Machine-learning estimates, not calculations

anatase TiO2, B_Ti-Mn_i pair | estimated HSE06 | binding energy (positive if they attract) (B_Ti(-1) + Mn_i(+4) → B_Ti–Mn_i(+3)): 2 eV
monoclinic Ga2O3, In_Ga-K_Ga pair | estimated HSE06 | binding energy (positive if they attract) (between neutral defects): 0.09 eV
h-BN (space group P63/mmc), N on the B sublattice in the first coordination shell of Mn substituting for B | ML-predicted HSE06 (remark: shallow levels aren't counted) | transition level above valence band (+1/0): 1.65 eV
bixbyite Sc2O3, Lu_Sc-S_O complex | ML-estimated HSE06 (remark: shallow levels aren't counted) | transition level above valence band (0/-1): 5.53 eV
α-SnO (space group P4/nmm), Be on the Sn sublattice and Si occupying one Sn site on neighbouring sites | ML-estimated HSE06 (remark: shallow levels aren't counted) | transition level for 0/-1 relative to the VBM: 0.57 eV
2H-MoS2 (space group P63/mmc), Y in place of one Mo atom beside Mg at a Mo site | ML-estimated HSE06 (remark: shallow levels aren't counted) | ε(-1/-2) − E_V: 0.67 eV
rutile GeO2, interstitial Li atom paired with Sc occupying one Ge site at nearest-neighbour distance | estimated HSE06 (remark: shallow levels aren't counted) | location of ε(+1/0) above the valence band edge: 0.22 eV
4H-silicon carbide (space group P6$_3$mc), ruthenium substituting for silicon paired with vanadium substituting for silicon | ML-estimated hybrid DFT (HSE06) | pairing energy (isolated defects minus complex) for Ru$_\text{Si}$[-] + vanadium$_\text{Si}$[-] -> (Ru$_\text{Si}$–vanadium$_\text{Si}$)[2-]: 0.01 eV
rock-salt MgO, complex of substitutional Cd on the Mg sublattice and a N atom occupying an O site | ML-HSE06 | binding energy evaluated at the conduction band's bottom: 0.22 eV
HfO2, O-site N with an adjacent O vacancy [+1], monoclinic | surrogate r2SCAN | rate-limiting migration barrier: 2.26 eV
alpha-quartz SiO2 (space group P3221), extra Be atom between lattice sites next to one Cu atom in an interstitial position | ML-predicted HSE06 (remark: shallow levels aren't counted) | +4/+3 charge-state transition energy above the VBM: 0.5 eV
θ-Al2O3, mobile interstitial Mo [+1] | surrogate r2SCAN | energy barrier for diffusion (excluding formation): 0.72 eV
zinc-blende GaAs (space group F-43m), Sr_Ga substitution beside C on the As site | surrogate HSE06 | fixed-charge binding energy for C_As(-1) + Sr_Ga(0) → C_As–Sr_Ga(-1): 0.51 eV
rutile SnO2, F_O-S_O complex | surrogate HSE06 | binding energy in the neutral charge state: 0.25 eV
SiGe, Zr on interstitial sites in charge state +2, ordered zinc-blende | surrogate r2SCAN | migration barrier: 1.91 eV
bixbyite Y2O3, Cl on O's site next to interstitial F | ML-predicted HSE06 | fixed-charge binding energy for Cl_O(-1) + F_i(-1) → Cl_O–F_i(-2): 0.24 eV
wurtzite GaN, first-neighbour pair formed by a vacancy left by a missing Ga atom and one K atom in place of a host Ga atom | ML-predicted HSE06 (remark: shallow levels aren't counted) | ε(-2/-3) referenced to the valence band edge: 2.71 eV
cubic GaP, nearest-neighbour configuration of a single Be atom replacing Ga and one B atom in place of a host Ga atom | surrogate HSE06 | binding energy (positive if they attract) (between neutral defects): -0.07 eV
diamond-cubic Ge (space group Fd-3m), first-neighbour pair formed by O occupying one Ge site and interstitial Be | ML-predicted HSE06 (remark: shallow levels aren't counted) | E_C − ε(+2/0): 0.59 eV
GaSb (space group F-43m), +2 state of C on interstitial sites, zinc-blende | ML-predicted r2SCAN | migration enthalpy: 0.77 eV
diamond cubic Si (space group Fd-3m), interstitial Ni next to interstitial vanadium (V, which isn't a vacancy) | ML-HSE06 hybrid DFT | binding energy (Niᵢ⁰ + vanadiumᵢ¹⁺ ⇌ (Niᵢ–vanadiumᵢ)¹⁺, isolated defects minus complex): 0.33 eV
ZrO2, mobile interstitial Ag in charge state +1, tetragonal | estimated r2SCAN | energy barrier for diffusion (excluding formation): 1.66 eV
Si3N4 (space group P63/m), iron migration by the interstitial mechanism, β-phase, charge +2 | ML-estimated r2SCAN | migration barrier: 0.34 eV
hafnon (HfSiO4), nitrogen atom occupying an oxygen site beside lutetium substituting for hafnium | surrogate HSE06 | neutral-state association energy: 1.68 eV
HfZrO4 (space group Pc), P_O-Se_O pair, an ordered alloy | ML-HSE06 (remark: shallow levels aren't counted) | thermodynamic charge transition level (+8/+7) from the valence band: 0.2 eV
bixbyite In2O3, interstitial Sn atom, q = 0 | surrogate r2SCAN | hopping barrier for long-range diffusion: 1.26 eV
zinc-blende AlAs, Te substituting for As beside a La_Al substitution | estimated HSE06 | fixed-charge binding energy for La_Al(0) + Te_As(+1) → La_Al–Te_As(+1): 0.07 eV
orthorhombic Si2N2O, In_Si substitutional defect immediately neighbouring a vacancy on the N sublattice | ML-estimated HSE06 | stabilization energy of the pair in In_Si(-1) + v_N(-1) → In_Si–v_N(-2): 0.43 eV
Ti, Ti-site I with an adjacent Ti vacancy, hcp | ML-estimated r2SCAN | migration enthalpy: 0.88 eV
TiSi2 (space group Fddd), N(Ti) diffusing via V(Ti), C54 | surrogate r2SCAN | migration barrier: 3.88 eV
wurtzite AlN, Fe on Al's site next to interstitial Fe | ML-estimated HSE06 | pair binding energy (Fe_Al(0) + Fe_i(+1) → Fe_Al–Fe_i(+1)): 0.61 eV
LaAlO3 (space group R-3c), Si migration by the interstitial mechanism, rhombohedral, charge 0 | estimated HSE06 | rate-limiting migration barrier: 1.44 eV